Predictions of a model fitted to DFT for possibly hypothetical materials.

formula	space group	functional	direct absorption onset at α = 10 μm⁻¹ [eV]
Hg2SFI	C2/m	ML-r2SCAN+rVV10 shifted to the HSE06 gap	3.43
Na8CeTe6	R-3	ML-r2SCAN shifted to the HSE06 gap	2.09